Learned estimates of DFT results for known or invented materials

compound & space group & system & functional & result \\
\hline
cubic Tl$_{12}$Ti$_5$O$_{16}$ & I$\bar{4}$3m & Tl vacancy diffusion, ion charge: 1, path: the easiest & ML-r2SCAN on a learned potential's paths & migration barrier 0.40 eV \\
Gd2Hf2O7 & C2/m & (010) surface, from the bulk band edges & ML-r2SCAN & ionization energy 5.49 eV \\